Compound	Space group	Method	Estimated Eg [eV]
MnHCl3	P-1, triclinic	ML-r2SCAN+U+rVV10	4.23
KNaCu6S4	Cm	ML-r2SCAN+rVV10	0.56
Li2FeF4	I4/m, tetragonal	ML-r2SCAN+U	3.47
Zn2GaAl5	Cmcm, orthorhombic	ML-DFT (r2SCAN)	0.00